amorphous Si81Ti19 oxynitride with 33% N by an ML model of a learned potential => volumetric mass density 2.75 g/cm3